formula, space group, method, remark, result
LaRhPdGe2, P4/nmm, ML-DFT-r2SCAN, -, predicted band gap 0.00 eV
Na2LiAsBr6, R3, ML-r2SCAN+rVV10, -, predicted band gap 3.34 eV
amorphous Si69Ga25Ge6 oxide, -, ML-r2SCAN+rVV10, a learned potential made the glass, Young's modulus 62 GPa
amorphous SiO2/HfO2 gate stack with 50% Pb–50% Th oxide dipole layer, -, ML-DFT-r2SCAN, a learned potential made the glass; this method failed a lab check; the HfO2 is largely crystalline, threshold shift -0.616 V